Estimated by a model fitted to DFT

## GaN [P63mc], interstitially diffusing Y [+1], wurtzite
ML-r2SCAN results
kinetic barrier to long-range diffusion: 1.76 eV

## zircon-type ZrSiO4, nearest-neighbor pair of a H_i interstitial and As in place of one O atom
ML-HSE06 results
binding energy of the neutral pair: 4.19 eV

## α-Al2O3, nearest-neighbor pair of an extra, interstitial O atom and a Li interstitial
ML-estimated HSE06 results
binding energy, neutral complex from neutral partners: 4.4 eV

## β-Ga2O3, B at a Ga site paired with a Li atom at an interstitial site
surrogate HSE06 results
binding energy (positive if they attract) (B_Ga(+1) + Li_i(+1) → B_Ga–Li_i(+2)): 0.16 eV

## c-In2O3, Sc atom occupying an In site beside a N atom occupying an O site
estimated HSE06 results
charge-neutral pair binding energy: -0.06 eV

## A-La2O3, N at an O site paired with a Zn atom occupying a La site
ML-predicted HSE06 results
remark: shallow levels aren't counted
+4/+3 level, VBM-referenced: 1.52 eV

## beta-Si3N4 [P63/m], first-neighbour pair formed by substitutional Sn on the Si site and Al substituting for Si
estimated HSE06 results
charge-conserving binding energy for Al_Si(0) + Sn_Si(0) → Al_Si–Sn_Si(0): 0 eV

## 3C-SiC, 1NN complex of Ti substituting for Si with substitutional P on the Si site
ML-estimated HSE06 results
binding energy (positive if they attract) (between neutral defects): 0 eV

## rutile GeO2, I_O + V_O complex [+3]
ML-estimated r2SCAN results
migration barrier: 2.76 eV

## cubic GaAs, substitutional Ge on the Ga site next to interstitial N
ML-estimated HSE06 results
remark: shallow levels aren't counted
transition level above valence band (+1/0): 0.21 eV

## ZnS, mobile interstitial Ga, q = +1, zinc-blende
surrogate r2SCAN results
migration energy: 0.98 eV

## zincite (ZnO), Ta on the Zn sublattice as a nearest neighbour of La substituting for Zn
estimated HSE06 results
fixed-charge binding energy (q = +2): -0.31 eV

## bulk hexagonal BN, complex of a Ti_B substitution and the B vacancy
ML-HSE06 results
neutral complex dissociation energy: 4.37 eV

## quartz (SiO2) [P3221], complex of an Al atom occupying a Si site and an extra, interstitial C atom
ML-predicted HSE06 results
pair binding energy (Al_Si(-1) + C_i(0) → Al_Si–C_i(-1)): 0.4 eV

## tetragonal SrTiO3, Hf on Ti's site next to Nb on Sr's site
estimated HSE06 results
association energy for Hf_Ti(0) + Nb_Sr(+1) → Hf_Ti–Nb_Sr(+1): 0 eV

## monoclinic HfO2 [P21/c], Cu_Hf-F_O complex
ML-predicted HSE06 results
binding energy of the pair in charge state +1: 0.51 eV

## zinc-blende GaSb [F-43m], Ga on Sb's site next to interstitial Cu
ML-estimated HSE06 results
remark: shallow levels aren't counted
E(0/-1) − E_VBM: 0.05 eV

## diamond cubic Si [Fd-3m], Ag on Si's site next to B on Si's site
ML-HSE06 results
charge-neutral pair binding energy: 0.8 eV

## B1 MgO, substitutional Al on the Mg site in the first coordination shell of the Fe interstitial
ML-predicted HSE06 results
remark: shallow levels aren't counted
transition level for +2/+1 relative to the VBM: 4.32 eV

## zinc-blende ZnSe, nearest-neighbor pair of interstitial nitrogen and phosphorus on the selenium site
surrogate HSE06 results
remark: shallow levels aren't counted
(0/-1) level measured from the valence band maximum: 1.41 eV

## orthorhombic YF3, mobile interstitial Be carrying total charge +2
ML-estimated r2SCAN results
migration barrier: 1.08 eV

## diamond, C-site Ru with an adjacent C vacancy in the -2 charge state
ML-r2SCAN results
kinetic barrier to long-range diffusion: 7.7 eV

## baddeleyite (ZrO2), one Sr atom in place of a host Zr atom as a nearest neighbour of Te occupying one O site
ML-HSE06 results
remark: shallow levels aren't counted
distance of the +4/+2 level below the conduction band: 3.99 eV

## anatase (TiO2), P occupying one Ti site immediately neighbouring As on the O sublattice
estimated HSE06 results
binding energy for all-neutral constituents: 2.24 eV

## wurtzite AlN, As on the N site paired with a Mn atom occupying an Al site
estimated HSE06 results
remark: shallow levels aren't counted
ε(0/-1) referenced to the valence band edge: 3.01 eV

## Pt [Fm-3m], Au_Pt with a neighbouring V_Pt, fcc
estimated r2SCAN results
hopping barrier for long-range diffusion: 1.35 eV

## SiGe, ordered as zinc blende (the real alloy is random), nearest-neighbor pair of phosphorus in place of one germanium atom and arsenic replacing a germanium atom
ML-predicted HSE06 results
remark: shallow levels aren't counted
(+2/+1) level measured from the valence band maximum: 0.86 eV

## HfSiO4 [I41/amd], P on Si's site next to interstitial Co
surrogate HSE06 results
energy released by the reaction P_Si(-1) + Co_i(+1) → P_Si–Co_i(0): 1.61 eV

## cuprite Cu2O, Fe interstitial in charge state +3
ML-estimated HSE06 results
diffusion barrier: 0.57 eV

## In0.5Ga0.5As, with In and Ga in alternate (001) planes (the real alloy is mostly random), Al on In's site next to Cu on Ga's site
estimated HSE06 results
binding energy of the neutral pair: 0.01 eV

## zinc-blende GaP, vacant Ga site beside the Ga vacancy
ML-HSE06 results
remark: shallow levels aren't counted
transition level above valence band (0/-1): 0.52 eV

## diamond-cubic Ge [Fd-3m], nearest-neighbor pair of Te substituting for Ge and a S atom occupying a Ge site
estimated HSE06 results
binding energy (positive if they attract) (Fermi level at the valence band's top): 0.72 eV